Machine-learning estimates, not calculations

According to ML-predicted r²SCAN+rVV10, a tetragonal TaRu(110)/tetragonal FePt(101) junction has an ideal work of separation of 4.6 J m⁻².
According to ML-predicted r²SCAN+rVV10, a hexagonal AlN(10$\bar{1}$0)/cubic BeSe(100) junction has an ideal work of separation of 1.8 J m⁻².
According to ML-predicted r²SCAN+rVV10, a hexagonal Pd$_{2}$Si(0001)/cubic HfIr$_{3}$(111) junction has an ideal work of separation of 4 J m⁻².
At the ML-predicted r²SCAN+rVV10 level, an orthorhombic BaAg$_{2}$(121)/tetragonal IrO$_{2}$(100) junction shows an ideal work of separation of 2.4 J m⁻².
According to ML-predicted r²SCAN+rVV10, I4/mcm CuAl2(110) on Fm-3m PaN(111) has an ideal work of separation of 3 J m⁻².
According to ML-predicted r²SCAN+rVV10, a tetragonal NbGa$_{3}$(001)/cubic RuAl(111) junction has an ideal work of separation of 4.3 J m⁻².
At the ML-predicted r²SCAN+rVV10 level, P63/mmc NiAs(10-11) on Fm-3m Cu(100) shows an ideal work of separation of 2.6 J m⁻².
According to ML-predicted r²SCAN+rVV10, a trigonal Sb$_{2}$Te(0001)/orthorhombic BaPd(111) junction has an ideal work of separation of 1.1 J m⁻².
At the ML-predicted r²SCAN+rVV10 level, a Sc(0001) coating on PbO(001) (remark: this method failed a lab check: a work of adhesion's change between two substrates) shows an ideal work of separation of 0.9 J m⁻².
According to ML-predicted r²SCAN+rVV10, a cubic Rh$_{2}$P(100)/cubic Pd(110) junction has an ideal work of separation of 3.7 J m⁻².
According to ML-predicted r²SCAN+rVV10, a Ca(001) coating on ZnTiO$_{3}$(0001) (remark: this method failed a lab check: a work of adhesion's change between two substrates) has an ideal work of separation of 2.1 J m⁻².
According to ML-predicted r²SCAN+rVV10, a hexagonal Nb$_{3}$S$_{4}$(10$\bar{1}$0)/tetragonal AlGaAs$_{2}$(100) [zincblende (110)] junction (remark: this method failed a lab check: work of separation) has an ideal work of separation of 1.1 J m⁻².
According to ML-predicted r²SCAN+rVV10, a hexagonal V$_{2}$AlC(0001)/rhombohedral CaSnO$_{3}$(0001) junction (remark: this method failed a lab check: work of separation) has an ideal work of separation of 0.6 J m⁻².
According to ML-predicted r²SCAN+rVV10, a cubic Ba$_{3}$SnO(111)/cubic Nb$_{3}$Te(111) junction has an ideal work of separation of 2.2 J m⁻².
At the ML-predicted r²SCAN+rVV10 level, a cubic CoSi$_{2}$(110)/hexagonal Ta$_{2}$AlC(0001) junction shows an ideal work of separation of 4.9 J m⁻².
According to ML-predicted r²SCAN+rVV10, an orthorhombic MgNb$_{2}$O$_{6}$(100)/orthorhombic CdP$_{2}$(100) junction has an ideal work of separation of 1.1 J m⁻².
At the ML-predicted r²SCAN+rVV10 level, a tetragonal SnO(001)/orthorhombic CaTiO$_{3}$(010) junction shows an ideal work of separation of 0.5 J m⁻².
At the ML-predicted r²SCAN+rVV10 level, a cubic HoMg(110)/cubic TiTc(100) junction shows an ideal work of separation of 3.6 J m⁻².
According to ML-predicted r²SCAN+rVV10, a trigonal HfS$_{2}$(0001)/orthorhombic Cu$_{2}$HgSiS$_{4}$(010) junction has an ideal work of separation of 0.3 J m⁻².
According to ML-predicted r²SCAN+rVV10, P6/mmm NdGa2(0001) on Fm-3m Pd(100) has an ideal work of separation of 4.1 J m⁻².
According to ML-predicted r²SCAN+rVV10, a tetragonal SnO$_{2}$(110)/cubic RbAu(110) junction has an ideal work of separation of 1.2 J m⁻².
According to ML-predicted r²SCAN+rVV10, a hexagonal GaS(0001)/cubic ScPdSb(100) junction has an ideal work of separation of 0.5 J m⁻².
According to ML-predicted r²SCAN+rVV10, an orthorhombic Cu$_{3}$Al(100)/cubic YRh$_{2}$(110) junction has an ideal work of separation of 3.2 J m⁻².
According to ML-predicted r²SCAN+rVV10, a cubic V(110)/cubic YB$_{12}$(110) junction has an ideal work of separation of 5.8 J m⁻².
At the ML-predicted r²SCAN+rVV10 level, Fm-3m DyH2(110) on P-62m Pt2Ge(10-10) shows an ideal work of separation of 2.6 J m⁻².
At the ML-predicted r²SCAN+rVV10 level, Pm-3m YbIn(100) on Pm-3m RuAl(111) shows an ideal work of separation of 3.9 J m⁻².
According to ML-predicted r²SCAN+rVV10, Fd-3m LuRh2(111) on R3m InSe(0001) (remark: this method failed a lab check: work of separation) has an ideal work of separation of 1.7 J m⁻².
According to ML-predicted r²SCAN+rVV10, a hexagonal GaN(11$\bar{2}$0)/tetragonal SrZnF$_{4}$(001) junction has an ideal work of separation of 1.8 J m⁻².
At the ML-predicted r²SCAN+rVV10 level, P-6m2 TaN(10-10) on Pnma PdSi(011) shows an ideal work of separation of 1.5 J m⁻².
At the ML-predicted r²SCAN+rVV10 level, a tetragonal ZrSiS(001)/tetragonal ZrO$_{2}$(100) junction (remark: this method failed a lab check: work of separation) shows an ideal work of separation of 0.8 J m⁻².
According to ML-predicted r²SCAN+rVV10, a hexagonal AlN(11$\bar{2}$0)/rhombohedral ZnPdF$_{6}$(01$\bar{1}$2) junction has an ideal work of separation of 2.6 J m⁻².
At the ML-predicted r²SCAN+rVV10 level, P-31m Ta2N(0001) on Pm-3m LaPd3(111) shows an ideal work of separation of 3.9 J m⁻².